Values estimated by a neural network for known or invented materials:

When CaMgCo (C2/m, #12) is calculated with ML-r²SCAN, the Fermi velocity v$_F$ (rms) is 3.7 ×10⁵ m/s.
When AgAu$_6$Zn$_4$ (P4$_2$/n, #86) is calculated with ML-r²SCAN, the 12 component of the elastic stiffness tensor in Voigt notation is 115 GPa.
We ran ML-r²SCAN on LaMgBeZnP$_3$ (R$\bar{3}$m, #166) and found that its 33 component of the elastic stiffness tensor in Voigt notation is 130 GPa.
When NaMgNiAtO$_6$ (P312, #149) is calculated with ML-r2SCAN+U and HSE06, the sum of infrared (IR) band intensities is 4442 km/mol.